ZnW2Sn2 [I4/mmm] by ML-r²SCAN => bare plasma frequency ωpl 4.39 eV
cubic La₃Cu₃Bi₄ [#220], Ag interstitial (Agᵢ) by an ML model of the study of a defect (r2SCAN+rVV10, against HSE06's band edges) (remark: further charges may be stable) => E_f(defect) at EF = (EV + EC)/2 for the most favorable chemical potentials 1.91 eV
AlₓGa₁₋ₓAs (x = 0.75)/AlₓGa₁₋ₓAs (x = 0.5), pseudomorphic on InAs(001) by ML-HSE06 + spin-orbit coupling (remark: this method failed a lab check) => valence band offset ΔEv (positive if lower in the second layer) -0.13 eV
tetragonal Y₂Au₆P₅ [#139], (107) facet by ML-r²SCAN => workfunction 4.64 eV
monoclinic Zn₃In₄FeSn₄ [#11] by ML-r²SCAN => formation energy per atom 0.10 eV atom⁻¹
rhombohedral boron carbide [#166], O atom occupying a C lattice site (OC) by ML-r2SCAN with HSE06 band edges (remark: further charges may be stable) => (+/0) level relative to the valence band maximum 0.91 eV
tetragonal Ba₂HfO₄ [#138], Al atom occupying a Hf lattice site (AlHf) by an ML model of the study of a defect (r2SCAN, against HSE06's band edges, with one trapped carrier's self-interaction removed) (remark: further charges may be stable) => E_f(defect) at EF = (EV + EC)/2 for the most favorable chemical potentials 0.22 eV
orthorhombic niobium dinitride [#64], (100) facet by ML-r²SCAN => E_surf 1.02 J/m²
triclinic Bi₆MgO₄(PaO₄)₄ [#2] by ML-HSE => predicted bandgap energy 3.97 eV
hexagonal Ca₂Mg₂Be₂Te₃S₃ [#189] by ML-r2SCAN+rVV10 => compression modulus 55 GPa
BaGa gate electrode on a-ZrO₂ by ML-r²SCAN (remark: a learned potential made the glass) => unrelaxed work of adhesion 2.39 J/m²
amorphous Ba84Fe16 by ML-r²SCAN (remark: a learned potential made the glass) => dens. 4.63 g cm⁻³
V(110) on YF3(111) (β-YF3 structure) by ML-r2SCAN+rVV10 with HSE06 band edges => electron Schottky barrier 3.40 eV
U7Cd3B20 [P6/mmm] by ML-r²SCAN => compression modulus 166 GPa
tetragonal NdAgCl₄ [#125], interstitial Nd diffusion, ion charge: 1, path: the easiest by ML-HSE06 on a learned potential's paths => migration barrier 1.63 eV
ScPd₃(110)/TaON(111̄) by ML-r2SCAN+rVV10 (remark: this method failed a lab check) => work of separation per unit area 2.07 J/m²
TiNb12Al2Mo [C2/c] by ML-r²SCAN => compression modulus 169 GPa
orthorhombic In₃NiSn₅Au₂ [#58] by ML-GGA-PBEsol => shear modulus of elasticity 22.5 GPa
monoclinic YGa₅Pd₈ [#14] by ML-r2SCAN+rVV10, quasi-harmonic to first order => mean linear thermal expansion coefficient at 300 K from r2SCAN 12.6 10⁻⁶/K
monoclinic C₁₄H₂₂O₄ [#4] by ML-r²SCAN => average linear thermal expansion coefficient at 300 K 24.0 10⁻⁶/K
amorphous Te52S48 by ML-r2SCAN with HSE06's shift (remark: a learned potential made the glass; this method failed a lab check) => predicted Tauc gap energy ET 0.75 eV
rhodium, W at infinite dilution by ML-r²SCAN => impurity solution energy relative to its pure element -1.14 eV
Ge8N [Fm-3m] by ML-r²SCAN => predicted bandgap energy 0.00 eV
trigonal Ra₃MnNb₂O₉ [#164] by ML-r2SCAN+U => formation energy per atom -3.09 eV atom⁻¹